Estimated by a model fitted to DFT

When trigonal Ta2C(0001) deposited on zircon-type NbBO4(100) is calculated with ML-predicted r²SCAN+rVV10 (remark: this method failed a lab check: work of separation), the work of separation W_sep is 2.82 J/m². We ran ML-predicted r²SCAN+rVV10 on R-3m SrSn2As2(0001) on P63mc CdS(0001)A (remark: this method failed a lab check: work of separation) and found that its work of separation W_sep is 0.48 J/m². We ran ML-predicted r²SCAN+rVV10 on tetragonal Sn(100) deposited on fcc Co(110) and found that its work of separation W_sep is 2.98 J/m². We ran ML-predicted r²SCAN+rVV10 on tetragonal TiGa3(112) deposited on A15 Nb3Au(100) and found that its work of separation W_sep is 3.75 J/m². When R-3m LiPb(10-11) on P-3m1 Ti2O(10-10) is calculated with ML-predicted r²SCAN+rVV10, the work of separation W_sep is 2.39 J/m². We ran ML-predicted r²SCAN+rVV10 on P63/mmc Ru(10-11) on Fm-3m Pd(100) and found that its work of separation W_sep is 4.7 J/m². When chalcopyrite-type CuPN2(101) deposited on tetragonal GeO2(100) is calculated with ML-predicted r²SCAN+rVV10, the work of separation W_sep is 1.19 J/m². We ran ML-predicted r²SCAN+rVV10 on tetragonal Mo5Ge3(101) deposited on TiSi2-type RuAl2(001) (remark: this method failed a lab check: work of separation) and found that its work of separation W_sep is 3.13 J/m². We ran ML-predicted r²SCAN+rVV10 on rhombohedral CdCl2(0001) deposited on α-AlAsO4(0001) and found that its work of separation W_sep is 0.28 J/m². We ran ML-predicted r²SCAN+rVV10 on P63/mmc Cr2AlC(0001) on P41212 SiO2(101) (remark: this method failed a lab check: work of separation) and found that its work of separation W_sep is 2.77 J/m². We ran ML-predicted r²SCAN+rVV10 on tetragonal Hf2Ge(112) deposited on hexagonal BeO(0001)A (remark: this method failed a lab check: work of separation) and found that its work of separation W_sep is 2.38 J/m². We ran ML-predicted r²SCAN+rVV10 on orthorhombic BaPbO3(110) deposited on tetragonal HfO2(101) and found that its work of separation W_sep is 1.46 J/m².